Estimates, from a fitted model

Columns: ML-estimated band-gap energy [eV]; ML-estimated thermal conductivity [W m⁻¹ K⁻¹]; ML-estimated formation enthalpy [eV/atom]; ML-estimated dielectric constant ε_∞; ML-estimated volume per atom V₀ [Å³ per atom]
Sm<sub>2</sub>O<sub>2.85</sub>Te<sub>0.15</sub> (Ia-3, no. 206) = 4.10, 3.72, -3.72, 4.07, 16.74
MnS2N2O2 = 2.72, 3.03, -0.55, 3.91, 16.04
Ca3 Ga1 Sb3 = 0.71, 1.48, -0.92, 11.1, 29.4
Na<sub>0.08</sub>K<sub>0.92</sub>AsSe<sub>2</sub> = 1.88, 0.82, -0.66, 5.8, 29.6
Bi1 F1 O2 Sr1 = 3.44, 1.55, -2.53, 3.83, 16.86
Na1.3Ag0.7MoO4 = 3.41, 1.39, -1.80, 3.58, 14.02
Mo3 O8 Te1 = 1.57, 3.60, -1.77, 6.0, 15.41
C3 K3 O9 Y1 (Ama2, no. 40) = 6.34, 1.59, -2.26, 2.51, 14.35
SrMg<sub>5</sub>Sb<sub>3.6</sub>P<sub>0.4</sub> = 0.98, 2.09, -0.69, 9.5, 27.7
CsBi3O5 (Pnma) = 2.76, 1.09, -1.36, 4.66, 20.2
Ce1 Cl1 O3 = 3.52, 2.69, -2.36, 3.55, 17.05
Ag<sub>2.25</sub>Cu<sub>0.75</sub>Ta<sub>2</sub>AsSe<sub>11</sub> (Cc, no. 9) = 1.01, 0.69, -0.41, 8.8, 24.7
La<sub>0.94</sub>Ce<sub>0.06</sub>Cl<sub>3</sub> = 6.01, 1.19, -2.79, 3.35, 26.7
Ga<sub>3.4</sub>Al<sub>0.6</sub>Cu<sub>2</sub>Te<sub>7</sub> = 1.19, 3.05, -0.41, 9.3, 28.2
Gd<sub>1.88</sub>Eu<sub>0.12</sub>CuSe<sub>4</sub>O<sub>12</sub> = 3.04, 1.89, -1.78, 3.59, 14.64
Ca5 O1 Te4 = 3.19, 2.33, -2.06, 5.6, 28.2
Bi1 Cl1 Se4 Sr3 (I4/mcm, no. 140) = 1.62, 0.67, -1.75, 6.7, 28.8
Ba1 Te3 Zr1 = 0.35, 0.53, -1.44, 11.3, 33.3
YCu<sub>0.99</sub>Ag<sub>0.01</sub>Te<sub>2</sub> = 0.86, 1.38, -1.04, 9.9, 27.2
B1 Cu1 Ge1 S4 = 2.39, 3.22, -0.46, 6.5, 18.20
K4 Sb2 Se7 Zn2 = 2.01, 0.74, -0.90, 5.4, 29.5
Bi2 Br1 La1 Se4 = 0.89, 0.53, -1.00, 11.9, 28.6
Hf<sub>0.2</sub>Sn<sub>0.8</sub>S<sub>2</sub> = 1.87, 2.04, -0.74, 7.1, 22.8
Ca1 Fe1 K1 O3 = 2.48, 3.42, -2.27, 3.63, 15.15